Machine-learning estimates, not calculations

c-In<sub>2</sub>O<sub>3</sub>, vacancy–molybdenum defect pair (V<sub>O</sub>–Mo<sub>In</sub>) / ML-HSE06 (remark: shallow levels aren't counted) / transition level above valence band (+2/+1): 2.16 eV
rhombohedral perovskite LaAlO<sub>3</sub>, magnesium–silver defect pair (Mg<sub>Al</sub>–Ag<sub>Al</sub>) / ML-HSE06 (remark: shallow levels aren't counted) / transition level above valence band (+2/+1): 0.12 eV